* rhombohedral Ba₃B₂O₉ (space group R3̄c, #167): ML-r2SCAN average sound velocity 2.3 km/s
* monoclinic SnAsP (space group C2, #5): ML-r2SCAN+rVV10 average sound velocity 2.3 km/s
* monoclinic Pd₃Ba₇ (space group C2/m, #12): ML-r2SCAN average sound velocity 1.4 km/s
* Cr9SbIrSe16 (space group P3m1): ML-r2SCAN average sound velocity 2.4 km/s
* monoclinic La₂PdCu (space group P2₁/m, #11): ML-r2SCAN average sound velocity 1.4 km/s
* tetragonal SrNiZnGa₂ (space group I4̄m2, #119): ML-r2SCAN average sound velocity 2.2 km/s
* PbTa3S6 (space group P63/mcm): ML-r2SCAN average sound velocity 2.8 km/s
* tetragonal Ru₆Au₇Ge₂Si₃ (space group P4/mmm, #123): ML-r2SCAN average sound velocity 2.2 km/s
* tetragonal Ti₆Al₇Ga₂Ag₂ (space group I4/mmm, #139): ML-r2SCAN average sound velocity 4.1 km/s
* monoclinic Cu₂VO₄ (space group C2/m, #12): ML-r2SCAN+U average sound velocity 3.1 km/s
* trigonal TiV₈Ga₃ (space group P3m1, #156): ML-r2SCAN average sound velocity 3.2 km/s
* hexagonal Ti₄GaC₂Se (space group P6̄m2, #187): ML-r2SCAN average sound velocity 5.2 km/s
* Ta2Bi7O14 (space group P1): ML-r2SCAN+rVV10 average sound velocity 1.9 km/s
* monoclinic CaGaNbO₅ (space group C2/c, #15): ML-r2SCAN average sound velocity 3.6 km/s
* Si2Te (space group I4/mmm): ML-r2SCAN average sound velocity 2.7 km/s
* Sb5GeSe4 (space group I4/m): ML-r2SCAN+rVV10 average sound velocity 2.0 km/s